Formula; Space group; System; Theory; Remark; Result
face-centered cubic Ag; -; dilute Ni dopant; ML-DFT (r2SCAN); -; solution energy E_sol (elemental solute reference) 0.94 eV
CuPd(110) in contact with Ni2Si(210); -; -; ML-r²SCAN+rVV10; this method failed a lab check; work of separation 3.66 J/m2
orthorhombic NbMn2Co3(110); Cmmm; -; ML-DFT (r2SCAN); -; surface energy 2.56 J/m2
hexagonal Nb16V7NiB44; P6/mmm; -; ML-r²SCAN+rVV10; -; estimated energy gap 0.00 eV
Pd(100)/monolayer α-In2Se3 (octahedral In down); -; -; ML-r²SCAN+rVV10; -; work of separation without relaxation 2.12 J/m2
orthorhombic LaRh2Zn; Pmma; -; ML-DFT (r2SCAN); -; formation enthalpy -0.63 eV/atom
monolayer phosphorene on Fe(100); -; -; ML-r²SCAN+rVV10 with HSE06 band edges; this method failed a lab check; n-type Schottky barrier height 0.71 eV
hexagonal Ta5Si3Bi(10-12); P63/mcm; -; ML-r²SCAN+rVV10; -; workfunction 4.11 eV